Properties predicted by machine learning for materials that may not exist (not simulated directly).

ML-r²SCAN run on Ta-Nb compound Ta2Nb (space group Fmmm, orthorhombic) finished: mean linear thermal expansion at 300 K = 6.7 ppm/K
ML-r²SCAN run on amorphous H30B9N29C32 at 2.696 g/cm³ (remark: a learned potential made the glass) finished: static dielectric constant = 6.81
ML-r²SCAN run on gallium molybdenum nitride (Ga2MoN4) (space group R-3, rhombohedral), (10-11) facet finished: ionization potential = 5.79 eV
ML-r2SCAN+rVV10 run on ZnSi7AsP (space group R3m) finished: shear modulus = 55 GPa